Neural-network predictions for known or invented materials (not first-principles results).

* KIr4Al3Ge (P4/nmm), (100) surface: ML-r2SCAN r2SCAN E_ad(CO) -2.0 eV
* Ga₂P₅ (C2/m): ML-r2SCAN+rVV10 (remark: without LO-TO splitting) highest phonon wavenumber at q = 0 (without LO–TO splitting) 476 cm^-1
* KGa₂FeS₇ (I4̄2m): ML-r2SCAN+rVV10 m_h 5 m_e
* Al₀.₂₅Ga₀.₇₅As₀.₁₂₅Sb₀.₈₇₅/In₀.₆₈₇₅Al₀.₃₁₂₅As₀.₇₅Sb₀.₂₅ heterostructure, (110) orientation, at the in-plane lattice constant of GaSb: ML-HSE06 + SOC (remark: this method failed a lab check) VBM of Al₀.₂₅Ga₀.₇₅As₀.₁₂₅Sb₀.₈₇₅ relative to In₀.₆₈₇₅Al₀.₃₁₂₅As₀.₇₅Sb₀.₂₅ 0.4 eV